Machine-learning estimates, not calculations

When the 1NN complex of Ta substituting for Hf with one Ti atom in place of a host Hf atom in o-HfO2 (Pca21) is calculated with ML-estimated HSE06, the reaction energy gain for Ta_Hf(-1) + Ti_Hf(-1) → Ta_Hf–Ti_Hf(-2) is 0.12 eV.